Estimates from a network trained on simulations for materials that may not exist (not first-principles results):

## C9H16ClCuNO8 in P-1
ML-DFT-r2SCAN results
electronic permittivity by r2SCAN: 2.77

## strontium aluminum oxide Sr3Al4O9 in P-1
ML-DFT-r2SCAN results
electronic permittivity: 2.78

## Al18Ag3P8AuSe17 in P1
ML-DFT-HSE06 results
electronic permittivity: 6.26

## Zn5Ge4O13 in P3121
ML-DFT-r2SCAN results
electronic permittivity by r2SCAN: 3.32

## InGeSe3 in C2/m
ML-r2SCAN and r2SCAN+rVV10 results
electronic permittivity: 8.6

## Ga2GeSe4 in P-3m1
ML-r2SCAN and r2SCAN+rVV10 results
electronic permittivity: 9.2

## lithium nickel fluoride Li2NiF4 in Pbam
ML-DFT-HSE06 results
electronic permittivity: 2.19

## BaNa2Ge2O6 in P21
ML-DFT-r2SCAN results
electronic permittivity by r2SCAN: 2.81

## Rb16Hf8Te21Se3 in Pnnm
ML-r2SCAN and r2SCAN+rVV10 results
electronic permittivity: 5.03

## In2Au2SiS6 in Cc
ML-DFT-r2SCAN results
electronic permittivity by r2SCAN: 6.28

## barium plutonium titanium oxide BaPuTiO6 in P-31c
ML-r2SCANh results
electronic permittivity: 4.25

## Ba2SVO6 in I4/mmm
ML-DFT-HSE06 results
electronic permittivity: 4.06

## KBaHfNbO6 in F-43m
ML-DFT-r2SCAN results
electronic permittivity: 4.81

## Cu2GeF8 in C2/m
ML-r2SCAN+U and HSE06 results
electronic permittivity: 2.29

## GaAlCdTe3S in P1
ML-DFT-HSE06 results
electronic permittivity: 6.99

## AcMg3Bi3 intermetallic in R-3
ML-DFT-HSE06 results
electronic permittivity: 11.9